Surrogate-model predictions

ML-estimated HSE06 predicts that the (Fe_Al–Sr_Al) defect complex in corundum (Al2O3) (remark: shallow levels aren't counted) has a (2-/3-) defect level above the top of the valence band of 7.86 eV.
ML-estimated HSE06 gives the (Fe_Al–Mn_Al) defect complex in AlN a binding energy (Fe_Al^{0} + Mn_Al^{1-} ⇌ (Fe_Al-Mn_Al)^{1-}, positive = bound) of 0.29 eV.
ML-predicted HSE06 predicts that Al on W's site next to Y on W's site in 2H-WS2 (space group P63/mmc) has a binding energy (Al_W^{1-} + Y_W^{1-} ⇌ (Al_W-Y_W)^{2-}, positive = bound) of 0.16 eV.
ML-HSE06 gives substitutional copper on the boron site neighboring hydrogen in an interstitial position in h-boron nitride (space group No. 194) a binding energy (Cu_B^{1-} + H_i^{1+} ⇌ (Cu_B-H_i)^{0}, positive = bound) of 2.78 eV.
ML-predicted HSE06 gives the (V_Ge–N_i) defect complex in zinc-blende SiGe (chemically ordered alloy) (remark: shallow levels aren't counted) a (1+/0) defect level above the top of the valence band of 0.11 eV.
ML-estimated HSE06 gives Pd on C's site next to a vacancy of Si in 4H-SiC (space group P63mc) a binding energy (neutral defects, positive = bound) of 5.64 eV.
surrogate HSE06 gives the (V_In–Cu_i) defect complex in bixbyite In2O3 (space group Ia-3) (remark: shallow levels aren't counted) a (1+/0) defect level above the top of the valence band of 1.07 eV.
ML-predicted HSE06 predicts that Zr on Sn's site next to interstitial Ni in rutile SnO2 (space group P42/mnm) (remark: shallow levels aren't counted) has a (1+/0) defect level above the top of the valence band of 2.56 eV.
surrogate HSE06 predicts that vanadium migration by the interstitial mechanism in InP (space group F-43m) (zinc-blende, charge 0) has a migration barrier of 0.97 eV.
ML-HSE06 gives the (Mg_Ge–Si_Ge) defect complex in tetragonal GeO2 (remark: shallow levels aren't counted) a (1-/2-) defect level above the top of the valence band of 1.3 eV.
ML-predicted HSE06 gives the (Ca_Ga–Ti_Ga) defect complex in GaN a binding energy (p-type limit, EF = Ev, positive = bound) of 0.34 eV.
estimated HSE06 predicts that the (Al_Hf–N_i) defect complex in monoclinic HfO2 (space group P2_1/c) (remark: shallow levels aren't counted) has a (1+/0) defect level above the top of the valence band of 2.59 eV.